Estimates, from a fitted model

Columns: ML-estimated volume per atom [Å³ per atom]; ML-estimated Debye temperature θ_D [kelvins]; ML-estimated energy of formation [eV/at.]; ML-estimated total thermal conductivity [W/mK]
TiH2C2O6 (space group C2/c) = 10.5 393 -1.70 2.99
BBa6OH5 = 25 191 -0.82 1.35
RbTe4As = 36 137 -0.36 0.64
RbMnCrF6 = 14.7 340 -3.05 1.84
Cr6Sb5Br7 = 25 192 -0.59 2.50
K2CoH6 = 13.9 307 -0.22 2.43
Ag3P (space group P63cm) = 17.3 205 0.01 24.1
PdH5C6F = 10.8 242 -0.08 2.61